Predictions of a model fitted to DFT:

We ran ML-r²SCAN on Sn4InSi (C2/m) and found that its resistivity times mean free path along worst axis is 19.1 ×10⁻¹⁶ Ω m².
We ran ML-r²SCAN on LuBi2As3Ir3O3 (R3m) and found that its resistivity times mean free path along worst axis is 183 ×10⁻¹⁶ Ω m².
We ran ML-r²SCAN on Mg2GaNi3Mo3Pd3 (Fmm2) and found that its resistivity times mean free path along worst axis is 22.8 ×10⁻¹⁶ Ω m².
When Zr4AlGeC2 (P-6m2) is calculated with ML-r²SCAN, the resistivity times mean free path along worst axis is 38.7 ×10⁻¹⁶ Ω m².
When LaPd4Si2 (P42/mnm) is calculated with ML-r²SCAN, the resistivity times mean free path along worst axis is 20.1 ×10⁻¹⁶ Ω m².
When Ba2Rh3AgGe4 (P-4m2) is calculated with ML-r²SCAN, the resistivity times mean free path along worst axis is 34.9 ×10⁻¹⁶ Ω m².
We ran ML-r²SCAN on Cu2Au2Ag (P4/mbm) and found that its resistivity times mean free path along worst axis is 13.0 ×10⁻¹⁶ Ω m².
We ran ML-r²SCAN on Mg8Co8Bi3S9 (P4) and found that its resistivity times mean free path along worst axis is 278 ×10⁻¹⁶ Ω m².
We ran ML-r²SCAN on SbAg4Ga4 (I4/mmm) and found that its resistivity times mean free path along worst axis is 14.0 ×10⁻¹⁶ Ω m².
We ran ML-r²SCAN on IrMo9 (P2_1/m) and found that its resistivity times mean free path along worst axis is 10.8 ×10⁻¹⁶ Ω m².
When Ti3PdP4 (Pm) is calculated with ML-r²SCAN, the resistivity times mean free path along worst axis is 58 ×10⁻¹⁶ Ω m².
We ran ML-r²SCAN on Ti5NbRu4 (C2/m) and found that its resistivity times mean free path along worst axis is 22.3 ×10⁻¹⁶ Ω m².
We ran ML-r²SCAN on Li3La3B2PPd18 (P4/nmm) and found that its resistivity times mean free path along worst axis is 42.3 ×10⁻¹⁶ Ω m².
When Sr7Ni3PdPt (C2/m) is calculated with ML-r²SCAN, the resistivity times mean free path along worst axis is 53 ×10⁻¹⁶ Ω m².
We ran ML-r²SCAN on PtZn2Ga3 (P4/mmm) and found that its resistivity times mean free path along worst axis is 13.6 ×10⁻¹⁶ Ω m².
When Ba4La2Y2In9Po6S11 (Cm) is calculated with ML-r2SCAN+rVV10, the resistivity times mean free path along worst axis is 509 ×10⁻¹⁶ Ω m².
When Ta2Zr6Cu3Rh (P4/mmm) is calculated with ML-r²SCAN, the resistivity times mean free path along worst axis is 26.2 ×10⁻¹⁶ Ω m².
When Mn8Zn3Cu3Po8 (P4/nmm) is calculated with ML-r²SCAN, the resistivity times mean free path along worst axis is 422 ×10⁻¹⁶ Ω m².
We ran ML-r²SCAN on In3GaCu56As4 (Amm2) and found that its resistivity times mean free path along worst axis is 18.3 ×10⁻¹⁶ Ω m².
When Sr2LaIrO6 (C2/m) is calculated with ML-r²SCAN, the resistivity times mean free path along worst axis is 124 ×10⁻¹⁶ Ω m².
When BaCaRh3 (Cmcm) is calculated with ML-r²SCAN, the resistivity times mean free path along worst axis is 85 ×10⁻¹⁶ Ω m².
We ran ML-r²SCAN on Li3Ga10Cu9 (I-4) and found that its resistivity times mean free path along worst axis is 23.1 ×10⁻¹⁶ Ω m².
When NiIn5Zn6 (Immm) is calculated with ML-r²SCAN, the resistivity times mean free path along worst axis is 13.8 ×10⁻¹⁶ Ω m².
We ran ML-r²SCAN on Sc3SbS (C2/c) and found that its resistivity times mean free path along worst axis is 44.5 ×10⁻¹⁶ Ω m².